Predictions of a model fitted to DFT for real and hypothetical materials (not simulated directly)

* HfSnS$_3$(010) surface [P2$_1$/c, No. 14]: ML-r²SCAN+rVV10 ionization potential (IP) 5.51 eV
* β-Al$_{0.5}$In$_{0.5}$GaO$_3$/β-Al$_{1.5}$In$_{0.5}$O$_3$ heterojunction on β-Al$_{0.5}$In$_{0.5}$GaO$_3$(001): an ML model of a dielectric-dependent hybrid with spin–orbit coupling (remark: this method failed a lab check) valence band offset (β-Al$_{0.5}$In$_{0.5}$GaO$_3$ relative to β-Al$_{1.5}$In$_{0.5}$O$_3$) 0.49 eV
* CdSe/GaAs$_{0.5625}$Sb$_{0.4375}$ heterojunction on In$_{0.875}$Al$_{0.125}$As(001): ML-HSE06 with spin–orbit coupling (remark: this method failed a lab check) valence band offset (CdSe relative to GaAs$_{0.5625}$Sb$_{0.4375}$) -1.22 eV
* Ga–Li–P–O glass (20.6 at.% Ga, 10.5 at.% Li, 9.3 at.% P and 59.5 at.% O): ML-r2SCAN (remark: a learned potential made the glass) dielectric constant κ (static) 8.4
* C$_{12}$H$_{14}$N$_4$O$_6$Zn [P$\bar{1}$, No. 2]: ML-r2SCAN isotopically pure average lattice thermal conductivity at 300 K (r2SCAN, BTE) 1.78 W m⁻¹ K⁻¹
* glassy CoBC (atomic ratio Co:B:C = 73:19:8): ML-r2SCAN (remark: a learned potential made the glass; the modulus is about 15% above a fully relaxed glass's) elastic modulus (E) 185 GPa
* Pm-3m TmMg(100) on F-43m AgI(110): ML-r²SCAN+rVV10 (remark: this method failed a lab check) work per unit area to separate the interface into two free surfaces 1.97 J/m^2
* C$_5$H$_6$N$_3$NaO$_7$(100) surface [P2$_1$/m, No. 11], from the bulk band edges: ML-r²SCAN+rVV10 ionization potential (IP) 6.24 eV
* MgZnBi$_2$ [Amm2, No. 38]: ML-r²SCAN+rVV10 enthalpy of formation -0.04 eV/atom
* Cr$_3$PdPt$_{12}$(001) surface [P4/mmm, No. 123]: ML-r2SCAN work function Φ 4.98 eV
* interface between Ba(110) and MgO(001) (rock salt structure): ML-r²SCAN+rVV10 with HSE06 band edges electron injection barrier 2.09 eV
* BaMg on amorphous HfO2 with 2 O/nm² between them: ML-r2SCAN (remark: a learned potential made the glass) work of separation with slabs frozen at the interface geometry 2.61 J/m^2
* Sn(100)/ML ZrS$_2$: ML-r²SCAN+rVV10 with HSE06 band edges (remark: this method failed a lab check) electron injection barrier 0.32 eV
* Sr2GaTaO6 [P4/mcc]: ML-HSE06 predicted bandgap 5.12 eV
* GaPdAu$_2$ [P4/mmm, No. 123]: ML-r2SCAN ω$_p$ 6.56 eV
* K$_2$Th$_2$Se$_5$ [Cmce, No. 64]: ML-r²SCAN+rVV10 enthalpy of formation -1.88 eV/atom